# ML estimates for possibly hypothetical materials

Al3Mo4O12 (R-3) / ML-r2SCAN+U / Debye-averaged speed of sound 5.00 km/s
Ba3Ag8 (Im-3m) / ML-r²SCAN / Debye-averaged speed of sound 1.72 km/s
Zr2RhNi (Amm2) / ML-r²SCAN / Debye-averaged speed of sound 2.32 km/s
AuTl3O6 (P-1) / ML-r²SCAN / Debye-averaged speed of sound 2.00 km/s
Ge3WN6 (R-3m) / ML-r²SCAN / Debye-averaged speed of sound 3.70 km/s
Hf2CuCd5 (I4/mmm) / ML-r²SCAN / Debye-averaged speed of sound 2.21 km/s
K2MoO3 (Pnma) / ML-r²SCAN / Debye-averaged speed of sound 2.76 km/s
BaZnSi3O8 (P-1) / ML-r²SCAN / Debye-averaged speed of sound 3.28 km/s
LaNi2Fe2 (I4/mmm) / ML-r²SCAN / Debye-averaged speed of sound 2.40 km/s
tantalum oxide triiodide (TaOI3) (C2) / ML-r2SCAN+rVV10 / Debye-averaged speed of sound 1.72 km/s
PtAuSb (F-43m) / ML-r²SCAN / Debye-averaged speed of sound 1.25 km/s
Se16H18Cl4Na2O12V2 (P-1) / ML-r2SCAN+rVV10 / Debye-averaged speed of sound 1.79 km/s